# Machine-learning estimates for known or invented materials

[ML-r2SCAN with HSE06 band edges] AsSbTe3 in P31c, trigonal, vacancy on the arsenic sublattice (V_{As}) (remark: further charges may be stable): charge-state transition level (+1/0) referenced to the VBM = 0.09 eV
[ML-r2SCAN] amorphous Si0.69Ta0.26Y0.05O2.105 (remark: a learned potential made the glass): formation energy = -2.97 eV atom⁻¹
[ML-r2SCAN] PaIr3B2 in P63/m, (11-20) surface: surface formation energy = 2.17 J/m²
[ML-r2SCAN] a-Al2O3 with a Mg metal gate, with 2 O/nm² at the interface (remark: a learned potential made the glass): unrelaxed W_ad = 2.23 J/m²
[ML-r2SCAN+rVV10 with HSE06 band edges] Co(0001) [P63/mmc]/MgF2(100) [P42/mnm] contact, lattice match 2 (remark: this method failed a lab check): Schottky barrier height for electrons = 3.02 eV
[ML-HSE06] (001)-oriented Br5KLiSc surface in C2/c, monoclinic, from the bulk band edges: IP = 7.56 eV
[ML-r2SCAN+rVV10] BaSiF6(11-20) [R-3m]/BaZnF4(010) [Cmc21] junction (remark: this method failed a lab check): work of interfacial separation = 0.52 J/m²
[ML-r2SCAN+rVV10] Zn7Cr8CuO32 in I-42m: B_0 = 88 GPa